{"formula": "a-(SiO2)0.8(TiO2)0.2", "xc": "ML-r²SCAN", "remark": "a learned potential made the glass", "formation energy per atom (ΔE_f) [eV/atom]": -2.94}
{"formula": "a-Ga15Ge26S59", "xc": "ML-r2SCAN+D3", "remark": "a learned potential made the glass", "formation energy per atom (ΔE_f) [eV/atom]": -0.41}
{"formula": "a-Ga9Ge25Se6S60", "xc": "ML-r2SCAN+D3", "remark": "a learned potential made the glass", "formation energy per atom (ΔE_f) [eV/atom]": -0.34}
{"formula": "a-Si0.82Sc0.18O1.319N0.394", "xc": "ML-r²SCAN", "remark": "a learned potential made the glass", "formation energy per atom (ΔE_f) [eV/atom]": -2.54}
{"formula": "a-Ge34Si10Sb14S42", "xc": "ML-r2SCAN+D3", "remark": "a learned potential made the glass", "formation energy per atom (ΔE_f) [eV/atom]": -0.21}
{"formula": "a-(Ta2O5)0.299(SiO2)0.481(SrO)0.13(TiO2)0.091", "xc": "ML-r²SCAN", "remark": "a learned potential made the glass", "formation energy per atom (ΔE_f) [eV/atom]": -3.00}
{"formula": "amorphous Si31Te36Se33", "xc": "ML-r2SCAN+D3", "remark": "a learned potential made the glass", "formation energy per atom (ΔE_f) [eV/atom]": -0.17}
{"formula": "a-Ga6Ge13As32Te49", "xc": "ML-r2SCAN+D3", "remark": "a learned potential made the glass", "formation energy per atom (ΔE_f) [eV/atom]": 0.05}
{"formula": "a-Ga0.43Ta0.24Ti0.18Y0.15O1.093N0.491", "xc": "ML-r²SCAN", "remark": "a learned potential made the glass", "formation energy per atom (ΔE_f) [eV/atom]": -2.21}
{"formula": "amorphous Ge18Si7Te75", "xc": "ML-r2SCAN+D3", "remark": "a learned potential made the glass", "formation energy per atom (ΔE_f) [eV/atom]": 0.07}
{"formula": "amorphous S34Si7Sb7Se52", "xc": "ML-r2SCAN+D3", "remark": "a learned potential made the glass", "formation energy per atom (ΔE_f) [eV/atom]": -0.08}
{"formula": "a-(Al2O3)0.328(Y2O3)0.234(SiO2)0.266(TiO2)0.172", "xc": "ML-r²SCAN", "remark": "a learned potential made the glass", "formation energy per atom (ΔE_f) [eV/atom]": -3.32}
{"formula": "a-(SiO2)0.78(Y2O3)0.146(Ta2O5)0.073", "xc": "ML-r²SCAN", "remark": "a learned potential made the glass", "formation energy per atom (ΔE_f) [eV/atom]": -3.11}
{"formula": "a-As55Se45", "xc": "ML-r2SCAN+D3", "remark": "a learned potential made the glass", "formation energy per atom (ΔE_f) [eV/atom]": 0.02}
{"formula": "a-(SiO2)0.693(Al2O3)0.235(La2O3)0.072", "xc": "ML-r²SCAN", "remark": "a learned potential made the glass", "formation energy per atom (ΔE_f) [eV/atom]": -3.08}
{"formula": "amorphous Si38Se62", "xc": "ML-r2SCAN+D3", "remark": "a learned potential made the glass", "formation energy per atom (ΔE_f) [eV/atom]": -0.37}
{"formula": "a-Sb12Se84S4", "xc": "ML-r2SCAN+D3", "remark": "a learned potential made the glass", "formation energy per atom (ΔE_f) [eV/atom]": 0.04}
{"formula": "a-Ge20Si20S60 (at.%)", "xc": "ML-r2SCAN+D3", "remark": "a learned potential made the glass", "formation energy per atom (ΔE_f) [eV/atom]": -0.44}
{"formula": "a-Ga14Sb21S65", "xc": "ML-r2SCAN+D3", "remark": "a learned potential made the glass", "formation energy per atom (ΔE_f) [eV/atom]": -0.33}
{"formula": "amorphous Si52Sc35Y7Al6 oxide", "xc": "ML-r²SCAN", "remark": "a learned potential made the glass", "formation energy per atom (ΔE_f) [eV/atom]": -3.24}
{"formula": "a-Si0.51Sr0.49O0.755N0.503", "xc": "ML-r²SCAN", "remark": "a learned potential made the glass", "formation energy per atom (ΔE_f) [eV/atom]": -2.34}
{"formula": "amorphous As78Ta22 oxide", "xc": "ML-r²SCAN", "remark": "a learned potential made the glass", "formation energy per atom (ΔE_f) [eV/atom]": -2.09}
{"formula": "amorphous As61Al39 oxide", "xc": "ML-r²SCAN", "remark": "a learned potential made the glass", "formation energy per atom (ΔE_f) [eV/atom]": -2.37}
{"formula": "a-Si0.55Al0.45O1.247N0.352", "xc": "ML-r²SCAN", "remark": "a learned potential made the glass", "formation energy per atom (ΔE_f) [eV/atom]": -2.52}
{"formula": "a-(TiO2)0.724(La2O3)0.103(GeO2)0.126(Ta2O5)0.046", "xc": "ML-r²SCAN", "remark": "a learned potential made the glass", "formation energy per atom (ΔE_f) [eV/atom]": -2.91}
{"formula": "amorphous Si49Mg25La15Al11 oxide", "xc": "ML-r²SCAN", "remark": "a learned potential made the glass", "formation energy per atom (ΔE_f) [eV/atom]": -3.09}
{"formula": "amorphous As45Sb14Se41", "xc": "ML-r2SCAN+D3", "remark": "a learned potential made the glass", "formation energy per atom (ΔE_f) [eV/atom]": 0.00}
{"formula": "a-(La2O3)0.266(SiO2)0.38(TiO2)0.354", "xc": "ML-r²SCAN", "remark": "a learned potential made the glass", "formation energy per atom (ΔE_f) [eV/atom]": -3.35}
{"formula": "amorphous Si58Y32Sc10 oxide", "xc": "ML-r²SCAN", "remark": "a learned potential made the glass", "formation energy per atom (ΔE_f) [eV/atom]": -3.27}
{"formula": "a-Si31S69", "xc": "ML-r2SCAN+D3", "remark": "a learned potential made the glass", "formation energy per atom (ΔE_f) [eV/atom]": -0.61}
{"formula": "amorphous Si44La41Ta15 oxide", "xc": "ML-r²SCAN", "remark": "a learned potential made the glass", "formation energy per atom (ΔE_f) [eV/atom]": -3.30}
{"formula": "a-(SiO2)0.617(TiO2)0.319(Sc2O3)0.064", "xc": "ML-r²SCAN", "remark": "a learned potential made the glass", "formation energy per atom (ΔE_f) [eV/atom]": -3.03}